1. hexagonal Ru7Ni3Sc5Y6 [P63/mmc, hexagonal], (0001)-oriented surface: ML-r2SCAN r2SCAN-calculated hydrogen adsorption energy ΔE_H -1.0 eV